Approximate values: calculated results with some random noise added.

At the approximate r2SCAN level, the metastable charge-state transition level (0/+) referenced to the VBM for C on O's site next to Ga on Hf's site in HfZrO4 (Pc, an ordered alloy) is about 3.16 eV.
Note that the approximate r2SCAN with hybrid band edges hole tunneling barrier for a-Al0.8Be0.2O1.4 on a GaN substrate (remark: a learned potential made the glass) is 1.7 eV.
The approximate HSE06 value of the association energy (neutral pair from neutral constituents, energy cost of separating the pair) for C_N-P_Si in β-Si3N4 is about 4.44 eV.
Evaluating the association energy (Fermi energy at the valence band edge, energy cost of separating the pair) for Al_Zn-In_Zn in cubic ZnSe with approximate HSE06 gives -0.4 eV.
[approximate HSE06 with spin–orbit coupling] The barrier height for holes going from AlSb to In0.8125Ga0.1875As for the AlSb–InGaAs (In fraction 0.8125) heterointerface, pseudomorphic on GaSb(001) is about 0.2 eV.
For SnS/WSTe bilayer, the barrier height for electrons going from WSTe to SnS expected from approximate r2SCAN+rVV10 with HSE06 band edges is -0.24 eV.
The value we adopt for the approximate r2SCAN+rVV10 with HSE06 band edges barrier height for electrons going from AlInN2 to GeO2 of a film of GeO2(110) (P4_2/mnm) on AlInN2(010) (Pmc2_1) [wurtzite (10-10)] is -1.69 eV.
For the segregation energy with respect to a bulk site for Ga substituting for Si on the film side of the interface between Si and amorphous Ti0.50Si0.50 (sample 6, site 1, coordinated by 2 Ti and 4 Si), the approximate HSE06 (Ansatz, unrelaxed, k points: 2) value is -0.72 eV.
